Estimates, from a fitted model

# ML-estimated Debye temperature θ_D [K]; ML-estimated formation enthalpy [eV/atom]; ML-estimated thermal conductivity [W/mK]
As2CoK5 = 190 -0.40 1.1
Na0.8K0.2MnAs = 260 -0.56 4.0
Co4NdSb12 = 300 -0.27 3.7
Co3Ir4O12Pr = 390 -1.37 4.8
BaW6S8 = 250 -0.86 2.4
RbTa = 110 0.31 15
Co2Mg3O11Pb3 = 390 -1.72 4.0
LaMn2 = 220 -0.03 3.4
LiB2C2 = 870 -0.27 37
SrCo2Zn2 = 250 -0.08 17
TaY = 220 0.05 20
TbSc4In = 280 -0.36 5.0
AuY3 = 180 -0.50 1.2
HoRe2 = 250 -0.25 13
BaCuSb = 250 -0.75 2.6
Cr3O2P2Sr2 (No. 139) = 370 -1.61 3.7